Machine-learning estimates.

When PdCo on an a-HfO2 substrate is calculated with ML-DFT-r2SCAN (remark: a learned potential made the glass; this method failed a lab check), the effective work function is 4.65 eV.
We ran ML-r²SCAN+rVV10 with HSE06 band edges on the rhombohedral RbLaS2(10-14)/cubic BaO(100) heterojunction and found that its valence offset (film less substrate) is 0.32 eV.
When the (001) Ca2CuO3 surface (space group Immm, orthorhombic) (from the bulk band edges) is calculated with ML-DFT-r2SCAN, the ionization energy is 3.15 eV.
We ran ML-DFT-HSE06 on Ra10P10RuI6Br3 (space group Fmm2, orthorhombic) and found that its predicted band gap is 1.21 eV.
When the Sb(0001)/ZrSiO4(100) interface is calculated with ML-r²SCAN+rVV10 with HSE06 band edges, the electron barrier is 2.04 eV.
When LaPdAlN (space group P4/nmm, tetragonal) is calculated with ML-DFT-r2SCAN, the plasma frequency is 4.20 eV.
When the (114) LaPt6Rh2Pb surface (space group I4/mmm, tetragonal) is calculated with an ML model of the study of adsorption in HSE06+D4 (starting from r²SCAN's structures), the adsorption energy of H by HSE06+D4 is -0.93 eV.
We ran ML-DFT-r2SCAN on amorphous Zr–Cu–Mo–B (40 at.% Zr, 12 at.% Cu, 9 at.% Mo and 39 at.% B) (remark: a learned potential made the glass; the modulus is about 15% above a fully relaxed glass's) and found that its Young's modulus is 153 GPa.